Estimated by a model fitted to DFT

{"formula": "hexagonal La(0001) covered by cubic LiZn(111)", "xc": "ML-estimated r2SCAN+rVV10", "work per unit area to separate the interface into two free surfaces [J/m²]": 1.5}